Estimated by a model fitted to DFT

* BaI₂(001) (Pnma)/PtF₄(010) (Fdd2) stack: estimated r2SCAN+rVV10 work of separation 1.05 J/m²
* BiTi₈O₇(010) (Cmmm)/NdRhO₃(001) (Pnma) stack: estimated r2SCAN+rVV10 (remark: this method failed a lab check: work of separation) work of separation 3.01 J/m²
* ZrIr₃(100) (Pm3̄m)/BiI₃(011̄2) (R3̄) stack: estimated r2SCAN+rVV10 (remark: this method failed a lab check: work of separation) work of separation 1.95 J/m²
* TiRu(110) (Pm3̄m)/Mo₂GaC(101̄0) (P6₃/mmc) stack: estimated r2SCAN+rVV10 work of separation 3.44 J/m²
* Ti(101̄0) (P6₃/mmc)/ScAlN₂(010) (Pmc2₁) [wurtzite (10-10)] stack: estimated r2SCAN+rVV10 (remark: this method failed a lab check: work of separation) work of separation 2.91 J/m²
* Pt(111) (Fm3̄m)/CuBr(110) (F4̄3m) stack: estimated r2SCAN+rVV10 (remark: this method failed a lab check: work of separation) work of separation 1.22 J/m²
* YSi(010) (Cmcm)/Ti₂O(0001) (P3̄m1) stack: estimated r2SCAN+rVV10 work of separation 2.44 J/m²
* SrTl(110) (Pm3̄m)/Fe₃Al₂Si₄(010) (Cmcm) stack: estimated r2SCAN+rVV10 work of separation 1.98 J/m²
* Fm-3m Ac(111) on I41/amd YVO4(100): estimated r2SCAN+rVV10 (remark: this method failed a lab check: work of separation) work of separation 1.67 J/m²
* P21/c Sr2B2O5(001) on R-3m KLaO2(10-14): estimated r2SCAN+rVV10 work of separation 0.93 J/m²
* Bi₂Ru₂O₇(111) (Fd3̄m)/CaZn₂P₂(0001) (P3̄m1) stack: estimated r2SCAN+rVV10 (remark: this method failed a lab check: work of separation) work of separation 1.38 J/m²
* Fm-3m Al(111) on Pm-3m PrMg(100): estimated r2SCAN+rVV10 work of separation 2.05 J/m²
* YMg(100) (Pm3̄m)/ZrN(100) (Fm3̄m) stack: estimated r2SCAN+rVV10 work of separation 2.1 J/m²
* LaPt₂(100) (Fd3̄m)/LaRh(010) (Cmcm) stack: estimated r2SCAN+rVV10 work of separation 2.02 J/m²
* Fm-3m Au(111) on F-43m TiNiSn(110): estimated r2SCAN+rVV10 (remark: this method failed a lab check: work of separation) work of separation 2.92 J/m²
* SrGd₂O₄(100) (Pnma)/K₂PtS₂(011) (Immm) stack: estimated r2SCAN+rVV10 work of separation 0.77 J/m²
* Nb₄N₅(100) (I4/m)/NbGe₂(101̄1) (P6₂22) stack: estimated r2SCAN+rVV10 work of separation 2 J/m²
* P63/mmc Ti(10-10) on I41/amd Sn(100): estimated r2SCAN+rVV10 work of separation 3.13 J/m²
* Nb₅Si₃(100) (I4/mcm)/KBr(100) (Fm3̄m) stack: estimated r2SCAN+rVV10 (remark: this method failed a lab check: work of separation) work of separation 0.69 J/m²
* HoTl(110) (Pm3̄m)/Ti₃O(0001) (P3̄1c) stack: estimated r2SCAN+rVV10 work of separation 3.1 J/m²
* P4/nmm LaOF(100) on Pnma CaZrO3(100): estimated r2SCAN+rVV10 work of separation 1.45 J/m²
* I4/mmm HfH2(101) on Cmcm HfSi2(021): estimated r2SCAN+rVV10 work of separation 2.11 J/m²
* Hf₂Te(001) (C2/m)/LaCd(110) (Pm3̄m) stack: estimated r2SCAN+rVV10 work of separation 1.41 J/m²
* P4/mmm NbIr(101) on P42/mnm MgH2(110): estimated r2SCAN+rVV10 (remark: this method failed a lab check: work of separation) work of separation 2.33 J/m²
* YRh₂(110) (Fd3̄m)/ZnSb(100) (Pbca) stack: estimated r2SCAN+rVV10 (remark: this method failed a lab check: work of separation) work of separation 2.62 J/m²
* Au(001)–V-ended V₃Si(111) (A15 type) interface: estimated r2SCAN+rVV10 (remark: this method has passed no lab check, and failed one on pairs that react) work of separation 3.59 J/m²
* P21/c Pd7Se2(001) on Fddd Ag2SO4(011): estimated r2SCAN+rVV10 (remark: this method failed a lab check: work of separation) work of separation 1.28 J/m²
* YIr₂(100) (Fd3̄m)/YPt₂(100) (Fd3̄m) stack: estimated r2SCAN+rVV10 work of separation 4.96 J/m²
* TaRu(110) (P4/mmm)/Hf₂Si(101) (I4/mcm) stack: estimated r2SCAN+rVV10 work of separation 4.66 J/m²
* Pm-3m ScAl3(110) on Pm-3m LaPb3(110): estimated r2SCAN+rVV10 work of separation 1.65 J/m²
* Si₂N₂O(100) (Cmc2₁)/BaSiN₂(010) (Cmce) stack: estimated r2SCAN+rVV10 work of separation 1.13 J/m²
* Sr₂Nb₅O₉(001) (P4/mmm)/YPd₃(100) (Pm3̄m) stack: estimated r2SCAN+rVV10 work of separation 2.42 J/m²